## (110)-oriented CaAg3Rh4O12 surface in Im-3, cubic
ML-r²SCAN results
work function: 5.59 eV

## Ti5Mg4 in P63/mcm, (0001) surface
ML-r²SCAN results
work function: 3.79 eV

## BaBeSi in P63/mmc, (10-11) surface
ML-r²SCAN+rVV10 results
work function: 2.48 eV

## (110)-oriented TmRhB4 surface in Pbam, orthorhombic
ML-r²SCAN results
work function: 4.21 eV